Surrogate-model predictions

Formula & Symmetry & System & Theory & Remark & Result \\
\hline
4H-SiC & P63mc & Sb_Si-C_i complex & estimated HSE06 & shallow levels aren't counted & thermodynamic charge transition level (0/-1) from the valence band 2.18 eV \\
polar orthorhombic HfO2 & - & +1 state of the interstitial Ni atom & ML-estimated r2SCAN & - & migration enthalpy 1.71 eV \\